Surrogate-model predictions

Task: estimate the ML-predicted r2SCAN+rVV10 result for Os(0001) (P6_3/mmc) deposited on NdBO3(011) (Pnma) (remark: this method failed a lab check: work of separation).
Answer: work per unit area to separate the interface into two free surfaces 1.07 J m-2